| Crystal | Method | Remark | Energy of formation ΔE<sub>f</sub> [eV atom⁻¹] |
|---|---|---|---|
| amorphous In–Si–Te (29 at.% In, 7 at.% Si and 64 at.% Te) | ML-r2SCAN+rVV10 | a learned potential made the glass | -0.21 |
| amorphous Si<sub>0.418</sub>C<sub>0.364</sub>N<sub>0.218</sub>:H (45 at.% H, 2.297 g/cm3) | ML-r2SCAN+rVV10 | a learned potential made the glass | -0.23 |